Estimated by a model fitted to DFT

| Formula | Space group | System | Functional | Remark | Result |
|---|---|---|---|---|---|
| beta-Ga2O3 | C2/m | one Ni atom in an interstitial position next to substitutional Ge on the Ga site | ML-estimated HSE06 | - | binding energy (positive if they attract) (Ge_Ga(+1) + Ni_i(+2) → Ge_Ga–Ni_i(+3)) -0.87 eV |
| wurtzite AlN | P63mc | complex of substitutional Fe on the Al sublattice and substitutional Hf on the Al sublattice | ML-predicted HSE06 | - | binding energy (positive if they attract) (Fe_Al(-1) + Hf_Al(0) → Fe_Al–Hf_Al(-1)) 0.7 eV |
| HfO2 | Pca21 | substitutional Lu on the Hf sublattice paired with a Mg atom occupying a Hf site | ML-estimated HSE06 | - | binding energy for Lu_Hf(-1) + Mg_Hf(+1) → Lu_Hf–Mg_Hf(0) 0.85 eV |
| InGaZnO4 | P2/m | Si atom occupying a Zn site next to a missing Ga atom, an ordered alloy | surrogate HSE06 | shallow levels aren't counted | transition level above valence band (0/-1) 1.2 eV |
| 4H-SiC | - | P substituting for Si directly beside the V_Si defect | ML-estimated HSE06 | - | energy lowering upon pairing, P_Si(+1) + v_Si(-1) → P_Si–v_Si(0) 0.66 eV |
| α-quartz GeO2 | - | single Ti atom replacing Ge directly beside Ca substituting for Ge | surrogate HSE06 | - | energy gain upon Ca_Ge(-2) + Ti_Ge(0) → Ca_Ge–Ti_Ge(-2) 0.17 eV |
| Al2O3 | - | 0 state of As_i, corundum | ML-r2SCAN | - | kinetic barrier to long-range diffusion 1.6 eV |
| HfZrO4 | Pc | Ta occupying one Hf site in the first coordination shell of Sb occupying one Hf site, an ordered alloy | ML-estimated HSE06 | shallow levels aren't counted | -2/-4 level, VBM-referenced 5.22 eV |
| monoclinic ZrO2 | - | Zn-on-Zr substitution with the Ge-on-Zr substitution as its nearest neighbour | ML-estimated HSE06 | - | stabilization energy of the pair in Ge_Zr(-2) + Zn_Zr(-2) → Ge_Zr–Zn_Zr(-4) -0.3 eV |
| α-quartz SiO2 | - | complex of a Na interstitial and an O interstitial | ML-HSE06 | shallow levels aren't counted | transition level above valence band (0/-1) 3.26 eV |
| antiferrodistortive SrTiO3 | - | Si-on-Ti substitution and Li at an interstitial site on neighbouring sites | estimated HSE06 | - | binding energy (positive if they attract) (Si_Ti(0) + Li_i(+1) → Si_Ti–Li_i(+1)) 0.08 eV |
| C | Fd-3m | extra, interstitial N atom beside Ag in place of one C atom | surrogate HSE06 | - | association energy for Ag_C(0) + N_i(0) → Ag_C–N_i(0) 3.91 eV |
| GaAs | - | C in interstitial configuration with charge -2, zinc-blende | estimated r2SCAN | - | migration barrier 1.04 eV |
| zinc-blende SiGe | - | one N atom in place of a host Si atom in the first coordination shell of the Ge_i defect, an ordered alloy | ML-predicted HSE06 | - | binding energy associated with N_Si(-1) + Ge_i(0) → N_Si–Ge_i(-1) 1.89 eV |
| wurtzite GaN | P63mc | vacancy of N next to a vacancy of N | estimated HSE06 | shallow levels aren't counted | +2/+1 charge-state transition energy above the VBM 2.4 eV |
| bixbyite In2O3 | - | complex of S at an O site and a K atom at an interstitial site | ML-estimated HSE06 | - | association energy for S_O(0) + K_i(+1) → S_O–K_i(+1) 0.05 eV |
| Si-I | - | interstitial Co next to interstitial H | ML-predicted HSE06 | - | defect-pair binding energy for Co_i(+1) + H_i(+1) → Co_i–H_i(+2) -0.2 eV |
| orthorhombic Si2N2O | - | O substituting for N adjacent to the Mn_Si substitutional defect | ML-HSE06 | - | energy released by the reaction Mn_Si(0) + O_N(+1) → Mn_Si–O_N(+1) 0.7 eV |
| zinc-blende GaSb | - | interstitial Ge carrying total charge +2 | ML-r2SCAN | - | activation energy for migration 1.14 eV |
| rhombohedral LaAlO3 | R-3c | P on O's site next to Re on La's site | ML-HSE06 | shallow levels aren't counted | transition level above valence band (-2/-3) 5.25 eV |
| β-Si3N4 | - | nearest-neighbour configuration of a single Si atom replacing N and substitutional Y on the Si site | ML-estimated HSE06 | shallow levels aren't counted | position of the 0/-2 level above the VBM 3.94 eV |